ML estimates for possibly hypothetical materials (not simulated directly).

1. Ca3Y5Zn2Ga15 (I41md): ML-r2SCAN meta-GGA B_0 70 GPa
2. Zn₉Ga₁₀Co₆Ni₂₅ (Cmcm): ML-r2SCAN meta-GGA B_0 181 GPa
3. BaLa2MnN4 (Cmcm): ML-r2SCAN meta-GGA B_0 103 GPa
4. Ba₂Sn₃WF₂₀ (P1): ML-r2SCAN meta-GGA B_0 23.7 GPa
5. SrIrO₄ (Cmc2₁): ML-r2SCAN meta-GGA B_0 102 GPa
6. HgRh₂Se₄ (Fd-3m): ML-r2SCAN meta-GGA B_0 90 GPa
7. Na₅Fe₄Co₂As₆ (P-4m2): ML-r2SCAN meta-GGA B_0 43.4 GPa
8. LiY₆Al₃S₁₄ (P3): ML-r2SCAN meta-GGA B_0 67 GPa